Formula	Symmetry	Functional	Shear modulus G [GPa]
CaYAgZn	#99	ML-r²SCAN	27.0
Nb4MnC4	#87	ML-PBEsol	147
Li2BiSbSe4	#5	ML-r²SCAN	18.3
Na2PbF6	#162	ML-r²SCAN	18.1
La2Fe3CoGe4	#87	ML-r²SCAN	53
Ta4TiSn5	#123	ML-r²SCAN	61
AgSrYSe3	#87	ML-r²SCAN	22.6
MnScTi3N5	#156	ML-r²SCAN	153
HgHf2S4	#164	ML-r²SCAN	13.7
CaPtAu3	#63	ML-r²SCAN	27.8
Nb12VO12	Im-3m	ML-r²SCAN	140
Nb6Sb3Te11	#160	ML-r²SCAN	55
Ni3W5Si6N12F12	#2	ML-r²SCAN+rVV10	50
Sr2Hf3S8	#12	ML-r²SCAN	21.3
FeV(BO3)2	#97	ML-r²SCAN+U	91
Hf2Cu3Zn4	#164	ML-r²SCAN	43.5
AuAlWO6	#4	ML-r²SCAN+U	69
Ba5Tl3	#140	ML-r²SCAN	8.0
Sr2Ni10H	Cmmm	ML-PBEsol	63
Nb4Ga5Zn	#123	ML-r²SCAN	68
Na2MnCrTe4	#10	ML-r²SCAN+rVV10	20.8
Hf3Ta3Mn16VO	#2	ML-r²SCAN	95
AgScTe2	#33	ML-r²SCAN+rVV10	8.3
RuRh2Pt	#119	ML-r²SCAN	164